Estimated by a model fitted to DFT

Calculations on migration of the Co interstitial in 4H-SiC (space group P6₃mc, #186) (1+ charge state) with surrogate r²SCAN yield a migration barrier of 2.24 eV.

With surrogate HSE, we obtain for a Zn atom occupying an Al lattice site paired with an As atom occupying an O lattice site in α-Al₂O₃ (space group R3̄c, #167) (remark: shallow levels aren't counted) a transition level ε(3+/2+) measured from the VBM of 1.38 eV.

With ML-estimated HSE, we obtain for a Hf vacancy paired with a Te atom occupying an O lattice site in baddeleyite-type HfO₂ (remark: shallow levels aren't counted) a transition level ε(4+/2+) measured down from the CBM of 4.1 eV.